| Crystal | Space group | Theory | Remark | Result |
|---|---|---|---|---|
| K2 O8 Se2 Sn1 | R-3m | ML-PBE0 | - | formation enthalpy -1.19 eV/atom |
| NaScO2(0001) (R-3m)/GeSe(100) (Pnma) stack | - | ML-r2SCAN+rVV10 | this method failed a lab check | work of separation per unit area 0.38 J/m² |
| β-Al0.25In0.5Ga1.25O3/β-Al1.5Ga0.5O3 heterojunction on β-Al1.5In0.5O3(001) | - | an ML model of a dielectric-dependent hybrid+SOC | this method failed a lab check | valence band lineup (β-Al0.25In0.5Ga1.25O3 measured from β-Al1.5Ga0.5O3) 0.48 eV |
| Ag3 Br4 Na1 | I-42m | ML-r2SCAN+rVV10 | - | predicted VBM–CBM gap 1.77 eV |
| Co3 Cs2 H18 K4 Na3 | P2_1 | ML-r²SCAN | - | conduction-band effective mass 1.44 m0 |
| Y7MnI12 | R-3 | ML-HSE | - | predicted VBM–CBM gap 0.48 eV |
| As1 Cu2 Na1 S4 | Pmn2_1 | ML-r2SCAN+rVV10 | - | hole effective mass 1.17 m0 |
| Mo1 O5 Pa1 | C2/c | ML-r²SCAN | - | bulk elastic modulus 174 GPa |